Output of a DFT surrogate for materials that may not exist (not simulated directly):

ML-r2SCAN run on Al2 S1 Se2 (Cc) finished: electronic part of the relative permittivity at the r²SCAN level = 4.98